Estimates, from a fitted model

RT ML-estimated electron effective mass of Ba2Sn: 0.235 m₀